Machine-learned estimates follow: all values approximate what the named method would give, and none is a calculation or measurement. Some random noise has been added.

With exchange and correlation described by ML-predicted r²SCAN, the segregation energy (best interface site versus semiconductor bulk, negative values favour pile-up) for Pt at an interstitial site at the boundary between SiGe (001) and a film of Dy0.9Si0.1O1.55 (remark: an idealized interface; a learned potential made the glass) is -0.62 eV.
For one Ge atom in place of a host Si atom placed at the Er-on-Si (110) interface (remark: an idealized interface), the interfacial dopant segregation energy at the ML-predicted r²SCAN level of theory is -0.18 eV.
As for a single Cl interstitial where Re meets Ge (110) (remark: an idealized interface), the interfacial segregation energy (energy at the preferred interface site, taking the semiconductor interior as zero) with ML-predicted r²SCAN comes out at -2.6 eV.
Going by ML-predicted r²SCAN, the dopant segregation energy (positive if the dopant prefers the semiconductor interior to every interface site) for a single W interstitial at the interface of Mo3Ge on Si (001) (remark: an idealized interface) should be -2.5 eV.
